Learned estimates of DFT results for real and hypothetical materials (not first-principles results).

an ML model of the study of adsorption in HSE06+D4 (starting from r²SCAN's structures) gives the (10-1) face of RaGeO3 in P-1, No. 2 a H2O adsorption energy (HSE06+D4) of -0.83 eV.

ML-BEEF-vdW, on RPBE's structures gives the (010) face of Al2V2Ga2Ag2W in Pmmm, No. 47 an adsorption energy ΔE_ads of CO calculated with the BEEF-vdW functional of -0.93 eV.

ML-RPBE gives the (100) face of FO2 in Pa-3, No. 205 a DFT (RPBE) adsorption energy for O* of 3.32 eV.

ML-RPBE predicts that the (011) face of ordered Sr3Zr0.5Ti1.5O7 in P-1, No. 2 has a DFT (RPBE) adsorption energy for N* of 2.21 eV.

ML-DFT-r2SCAN predicts that the (100) face of AlTi17O36 in I-4m2, No. 119 has an adsorption energy E_ads of F at the r2SCAN level of 1.12 eV.

ML-DFT-r2SCAN predicts that the (0001) face of Au2Pd3B in R-3m, No. 166 has an adsorption energy E_ads of F at the r2SCAN level of 0.34 eV.

ML-RPBE gives the (10-10) surface of Zn11Ta3O18 in P-3 a DFT (RPBE) adsorption energy for C* of 3.91 eV.

an ML model of the study of adsorption in HSE06+D4 (starting from r²SCAN's structures) gives the (110) face of CaMn3O4 in Pm-3m, No. 221 an OH adsorption energy (HSE06+D4) of -0.31 eV.

an ML model of the study of adsorption in HSE06+D4 (starting from r²SCAN's structures) gives the (001) face of SrZn2As2 in Pnma, No. 62 a N adsorption energy (HSE06+D4) of 0.96 eV.

ML-DFT-r2SCAN predicts that the (100) surface of Mo6Ru7Ag2N3 in Pmm2 has an adsorption energy E_ads of N at the r2SCAN level of -0.64 eV.

ML-RPBE predicts that the (010) face of SmPd5Cu4 in Cmmm, No. 65 has a DFT (RPBE) adsorption energy for Cl* of -1.52 eV.

an ML model of the study of adsorption in HSE06 (starting from r²SCAN's structures) gives the (001) face of Ba2In2Te5 in Ima2, No. 46 a HSE06 adsorption energy of H of 0.71 eV.